{"formula": "β-Mo2N(001) on top of tetragonal Ga2AsP(100) [zincblende (110)]", "xc": "ML-r2SCAN+rVV10", "remark": "this method failed a lab check", "ideal work of separation (W_sep) [J/m2]": 2.01}
{"formula": "cubic HfRu(110) on top of tetragonal MnF2(100)", "xc": "ML-r2SCAN+rVV10", "remark": "this method failed a lab check", "ideal work of separation (W_sep) [J/m2]": 1.81}
{"formula": "tetragonal Sn(101) on top of tetragonal CaHCl(001)", "xc": "ML-r2SCAN+rVV10", "remark": "this method failed a lab check", "ideal work of separation (W_sep) [J/m2]": 0.26}
{"formula": "orthorhombic Sb2S3(100) on top of cubic NaBr(100)", "xc": "ML-r2SCAN+rVV10", "remark": "this method failed a lab check", "ideal work of separation (W_sep) [J/m2]": 0.19}
{"formula": "I41/amd YSi2(103) on Imm2 Cu2GeTe3(121), fit 2", "xc": "ML-r2SCAN+rVV10", "remark": "this method failed a lab check", "ideal work of separation (W_sep) [J/m2]": 0.98}
{"formula": "tetragonal Ni3P(100) on top of orthorhombic Pb2OClF(010)", "xc": "ML-r2SCAN+rVV10", "remark": "this method failed a lab check", "ideal work of separation (W_sep) [J/m2]": 0.73}
{"formula": "cubic TiN(100) on top of monoclinic As2Te3(100)", "xc": "ML-r2SCAN+rVV10", "remark": "this method failed a lab check", "ideal work of separation (W_sep) [J/m2]": 0.70}
{"formula": "Pm-3m TiRe(100) on I4/mmm Na3PaF8(001)", "xc": "ML-r2SCAN+rVV10", "remark": "this method failed a lab check", "ideal work of separation (W_sep) [J/m2]": 0.77}
{"formula": "I4/mmm ZrH2(101) on P4/mmm TiAlN2(001) [rock salt (100)]", "xc": "ML-r2SCAN+rVV10", "remark": "this method failed a lab check", "ideal work of separation (W_sep) [J/m2]": 2.11}
{"formula": "P41212 TeO2(110) on F-43m InP(100)", "xc": "ML-r2SCAN+rVV10", "remark": "this method failed a lab check", "ideal work of separation (W_sep) [J/m2]": 1.06}
{"formula": "β-YSF(0001) on top of trigonal SrMg2Sb2(0001)", "xc": "ML-r2SCAN+rVV10", "remark": "this method failed a lab check", "ideal work of separation (W_sep) [J/m2]": 0.88}
{"formula": "Pnma LaBO3(101) on I-42m Cu2ZnGeSe4(001)", "xc": "ML-r2SCAN+rVV10", "remark": "this method failed a lab check", "ideal work of separation (W_sep) [J/m2]": 0.69}